Values estimated by a neural network for possibly hypothetical materials:

K₂As(IO₃)₅ (Aem2) was studied in ML-r2SCAN shifted to the HSE06 gap, where its direct absorption onset at α = 10 μm⁻¹ equals 4.29 eV. Within ML-DFT-r2SCAN, Ho₂Mn₃Re₁₅ (Cmmm) is found to have a reflectance at a wavelength of 650 nm of 60.9 %. Within ML-DFT-r2SCAN, BiPt₆Sn (P4/mmm) is found to have a max. plasma freq. of 3.31 eV. Within ML-r2SCAN+rVV10 shifted to the HSE06 gap, C₁₃H₉MnBrO₅ (Imma) is found to have a direct absorption onset at α = 10 μm⁻¹ of 4.08 eV. BaCaTiMnF₁₁ (P4̄m2) was studied in ML-r2SCAN+U shifted to the HSE06 gap, where its direct absorption onset at α = 10 μm⁻¹ equals 6.44 eV. Within ML-DFT-r2SCAN, Sr₂Cu₃HgGe₄ (P4̄m2) is found to have a wavelength of the reflectance dip of 486 nm. Within ML-DFT-r2SCAN, Sr₂Pd₃PtIn₄ (P4̄m2) is found to have a Fermi-level DOS including spin-orbit effects of 0.485 per eV per atom. Within ML-HSE06+SOC, the ZnₓCd₁₋ₓSe (x = 0.5625)/Zn₀.₃₇₅Cd₀.₀₆₂₅Mg₀.₅₆₂₅S₀.₄₃₇₅Se₀.₅₆₂₅ interface grown on GaSb(001) is found to have a predicted energy gap of Zn₀.₃₇₅Cd₀.₀₆₂₅Mg₀.₅₆₂₅S₀.₄₃₇₅Se₀.₅₆₂₅ of 2.50 eV. Within ML-DFT-r2SCAN, Cs2InGaF6 (P1) is found to have an electron polaron mass of 3.61 m0. Within ML-DFT-HSE06, Fr2Cs2CuP2 (Cmc21) is found to have a predicted direct band gap of 0.81 eV. LuIrGe (Pnma) was studied in ML-DFT-r2SCAN, where its r.m.s. Fermi speed equals 3.93 ×10⁵ m/s. Within ML-DFT-r2SCAN, CrPt₃Si₄ (Pm) is found to have a stiffness coefficient c13 of 117 GPa. Hf2Y3Cu3 (Pmmm) was studied in ML-DFT-r2SCAN, where its total solar absorptance of an opaque surface equals 42.4 %. Within ML-r2SCAN+U, V₂Cr₇In₇Ga₁₄O₄₅ (P2₁) is found to have a phonon cutoff frequency of 756 cm^-1. ScCu2B3 (Cmcm) was studied in ML-DFT-r2SCAN, where its stiffness coefficient c33 equals 410 GPa. NiCu₉Au₂ (P1̄) was studied in ML-DFT-r2SCAN, where its absorptive part of the interband relative permittivity at 5 eV equals 5.53.